| Crystal | Space group | Theory | Remark | Result |
|---|---|---|---|---|
| MgRh on O-terminated diamond(110) | - | ML-DFT (r2SCAN) | - | interface energy -0.4 J/m² |
| cubic CdSe (110) on top of Ca2SnO4 (101) | - | ML-r2SCAN+rVV10 | this method failed a lab check | work of separation 0.8 J/m² |
| amorphous Ca88Zr7Mg5 | - | ML-DFT (r2SCAN) | a learned potential made the glass | formation energy 0.1 eV/atom |
| WC (10-11) on top of AlSb (110) | - | ML-r2SCAN+rVV10 | this method failed a lab check | work of separation 2.3 J/m² |
| TbLa2O2 | I4/mmm | ML-DFT (PBEsol) | - | shear modulus 30 GPa |
| PdAs2 (111) on top of PdP2O6 (210) | - | ML-r2SCAN+rVV10 | this method failed a lab check | work of separation 1.4 J/m² |
| Zr4RhHg | P4/mmm | ML-DFT (r2SCAN) | - | energy of formation -0.4 eV per atom |
| zirconium in gold at 850 K | - | ML-DFT (r2SCAN) | - | free energy of segregation to grain boundaries -0.2 eV |